Approximate values: calculated results with some random noise added.

The approximate dielectric-dependent hybrid+SOC number for the VBO (NaNbO$_{3}$ − AgNbO$_{3}$) of the NaNbO$_{3}$/AgNbO$_{3}$ heterojunction grown on AgNbO$_{3}$(001) is -0.90 eV.
When the KNbO$_{3}$/PbHfO$_{3}$ heterojunction grown on KTaO$_{3}$(001) is treated with approximate dielectric-dependent hybrid+SOC, the VBO (KNbO$_{3}$ − PbHfO$_{3}$) is about -0.70 eV.
Applied to the Si$_{0.46875}$Ge$_{0.53125}$/Si$_{0.875}$Sn$_{0.125}$ heterojunction grown on Si$_{0.21875}$Ge$_{0.78125}$(001), approximate HSE06+SOC gives the VBO (Si$_{0.46875}$Ge$_{0.53125}$ − Si$_{0.875}$Sn$_{0.125}$) as about 0.15 eV.
At the approximate HSE06+SOC level, the VBO (GaP − Al$_{0.5625}$Ga$_{0.4375}$As$_{0.25}$P$_{0.75}$) for GaP/Al0.5625Ga0.4375As0.25P0.75 on GaP(001) is 0.1 eV.
